Estimates, from a fitted model

# ML-estimated thermal conductivity κ [W m⁻¹ K⁻¹]; ML-estimated bulk modulus B [GPa]; ML-estimated formation enthalpy [eV/at.]; ML-estimated average volume per atom [Å³]
Er6NiTe2, 2.67 61 -0.84 25.9
K8MoS6, 1.36 21.6 -1.24 30.1
CsI3Na2, 0.67 13.2 -1.58 40.6
Zr1.0304Al0.0896Ir0.98In0.9, 7.4 160 -0.76 18.79
AlAs0.31Sb0.69, 20.9 62 -0.36 26.8
Be0.08Zn0.92Se, 6.0 67 -0.87 22.2
Ba4.96Pr0.04As3O12F, 1.69 70 -2.74 17.09
PSc3, 3.63 78 -0.93 20.5
AgS2Y, 1.17 61 -1.57 22.6
Sn0.21Ir0.79O2, 39.2 279 -1.03 10.92
BaF3K, 2.42 40.1 -3.67 20.4
GeLi2Te3, 1.63 22.9 -0.60 28.8
CdGe0.15Si0.85Cs2Yb0.02O0.03, 0.56 13.8 -0.19 41.6
Ni4OCl6, 2.76 35.6 -1.05 18.46
Cd0.11Zn0.89Te, 4.35 48.9 -0.59 28.7
CuV0.72Sn1.28S4, 1.24 64 -0.64 19.50
HgK2S2, 1.18 20.9 -0.98 30.3
ordered TlI0.5Br0.5, 0.397 20.0 -0.77 34.9
Cd3Ge2S6, 1.49 45.2 -0.62 22.4
ZnSnP0.31As1.69, 2.47 63 -0.25 24.7
Co6MoNb, 26.3 229 -0.10 11.98
Ge3NiAs4 (space group I-42m), 7.1 81 -0.13 20.8
Ca4GdO10Sc3, 2.00 134 -3.65 13.25
RbCl0.5Br0.5, 2.13 15.6 -2.14 38.1